Surrogate-model predictions

cubic TiN(100) grown on cubic LiZn(110) / ML-estimated r²SCAN+rVV10 / work of separation W_sep 1.3 J m⁻²
cubic ScPt₃(111) grown on wurtzite-derived Zn₂PN₃(100) / ML-estimated r²SCAN+rVV10 (remark: this method failed a lab check: work of separation) / work of separation W_sep 1.9 J m⁻²
trigonal Mg₃Sb₂(101̄1) grown on cubic KCl(100) / ML-estimated r²SCAN+rVV10 / work of separation W_sep 0.4 J m⁻²
hexagonal Ta₅N₆(0001) grown on trigonal MgO₂H₂(0001) / ML-estimated r²SCAN+rVV10 (remark: this method failed a lab check: work of separation) / work of separation W_sep 2.01 J m⁻²
interface between Zn(0001) and wolframite-structured MgWO₄(1̄11) / ML-estimated r²SCAN+rVV10 (remark: this method failed a lab check: a work of adhesion's change between two substrates) / work of separation W_sep 0.38 J m⁻²
Fm-3m KCl(100) on I4/mmm SrO2(001) / ML-estimated r²SCAN+rVV10 / work of separation W_sep 0.33 J m⁻²
tetragonal MoO₂(100) grown on cubic CsPbF₃(110) / ML-estimated r²SCAN+rVV10 (remark: this method failed a lab check: work of separation) / work of separation W_sep 0.87 J m⁻²
P6/mmm TaB2(0001) on P63/mmc Lu(10-11) / ML-estimated r²SCAN+rVV10 / work of separation W_sep 4.91 J m⁻²
AlB2-type ThNi₂(101̄0) grown on rhombohedral CaCO₃(101̄4) / ML-estimated r²SCAN+rVV10 (remark: this method failed a lab check: work of separation) / work of separation W_sep 1.02 J m⁻²
Re(0001) on TaN-ended TaN(10−11) (tungsten carbide structure) / ML-estimated r²SCAN+rVV10 (remark: this method has passed no lab check, and failed one on pairs that react) / work of separation W_sep 4.07 J m⁻²
face-centered cubic Pb(100) grown on monoclinic SrAl₄O₇(110) / ML-estimated r²SCAN+rVV10 (remark: this method failed a lab check: work of separation) / work of separation W_sep 0.8 J m⁻²
trigonal Zr₅Te₆(101̄0) grown on trigonal ZrTe₂(0001) / ML-estimated r²SCAN+rVV10 / work of separation W_sep 0.26 J m⁻²
orthorhombic Hf₃AlN(021) grown on tetragonal Ti₄O₅(100) / ML-estimated r²SCAN+rVV10 / work of separation W_sep 2.66 J m⁻²
hexagonal Zr₅Al₃C(0001) grown on α-Ti₃AlC₂(0001) / ML-estimated r²SCAN+rVV10 / work of separation W_sep 3.89 J m⁻²
orthorhombic AlGaN₂(100) [wurtzite (11-20)] grown on corundum-type Cr₂O₃(011̄2) / ML-estimated r²SCAN+rVV10 / work of separation W_sep 3.73 J m⁻²
trigonal Ta₂C(101̄0) grown on tetragonal SnO₂(100) / ML-estimated r²SCAN+rVV10 (remark: this method failed a lab check: work of separation) / work of separation W_sep 5.49 J m⁻²
P-6m2 NbN(10-12) on Pa-3 CuS2(100) / ML-estimated r²SCAN+rVV10 / work of separation W_sep 4.22 J m⁻²
tetragonal Y₂BiO₂(001) grown on orthorhombic FeB(210) / ML-estimated r²SCAN+rVV10 / work of separation W_sep 2.71 J m⁻²
orthorhombic ThSe₂(101) grown on cubic BaS(100) / ML-estimated r²SCAN+rVV10 / work of separation W_sep 0.33 J m⁻²
tetragonal Ta₄N₅(001) grown on tetragonal Fe₂B(001) / ML-estimated r²SCAN+rVV10 / work of separation W_sep 3.21 J m⁻²
Fm-3m Au(111) on R-3m Ba3As2O8(0001) / ML-estimated r²SCAN+rVV10 (remark: this method failed a lab check: work of separation) / work of separation W_sep 0.47 J m⁻²
orthorhombic FeB(110) grown on γ-Ni(111) / ML-estimated r²SCAN+rVV10 / work of separation W_sep 3.88 J m⁻²
tetragonal ZrSiSe(001) grown on tetragonal TiAl(110) / ML-estimated r²SCAN+rVV10 / work of separation W_sep 1.34 J m⁻²
hexagonal TiB₂(0001) grown on MAX-phase Ti₂GaN(101̄1) / ML-estimated r²SCAN+rVV10 / work of separation W_sep 4.64 J m⁻²